Estimates for ideal, clean interfaces

| Formula | Functional | Remark | Work of separation W$_{sep}$ [J/m^2] |
|---|---|---|---|
| Fm-3m Au(100) on R-3 Ba2BiSbO6(11-20) | ML-estimated r2SCAN+rVV10 | this method failed a lab check: work of separation | 0.82 |
| hexagonal Ti$_{2}$InN(0001)/rhombohedral Al$_{2}$O$_{3}$(01$\bar{1}$2) junction | ML-estimated r2SCAN+rVV10 | this method failed a lab check: work of separation | 2.44 |
| tetragonal Ta$_{5}$Ge$_{3}$(101)/cubic Pd$_{3}$Sn(111) junction | ML-estimated r2SCAN+rVV10 | - | 3.13 |
| orthorhombic NbB(001)/tetragonal WSi$_{2}$(101) junction | ML-estimated r2SCAN+rVV10 | - | 5.52 |